Estimated by a model fitted to DFT

1. monoclinic HfO₂, Liᵢ–V_O complex: ML-HSE06 hybrid DFT binding energy Eb (V_O⁻ + Liᵢ⁺ ⇌ (V_O-Liᵢ)⁰, positive if bound) 1.24 eV